Surrogate-model predictions

ML-estimated r2SCAN+rVV10 run on P-62m Pd2Ge(10-10)/P21/c HfO2(11-1) (remark: this method failed a lab check: work of separation) finished: work of separation W_sep = 1.15 J/m^2
ML-estimated r2SCAN+rVV10 run on Pm-3m SrHg(100)/P63/mmc Os(0001) finished: work of separation W_sep = 2.52 J/m^2
ML-estimated r2SCAN+rVV10 run on Pm-3m LaZn(110)/Fd-3m YPt2(110) finished: work of separation W_sep = 3 J/m^2
ML-estimated r2SCAN+rVV10 run on Fm-3m Co2FeSi(110)/I4/mcm Hf2Si(001) finished: work of separation W_sep = 4.54 J/m^2